Formula & Space group & Theory & Effective mass of holes [m_0] \\
\hline
BiP2O6F & P21/c & ML-r2SCAN+rVV10 & 3.09 \\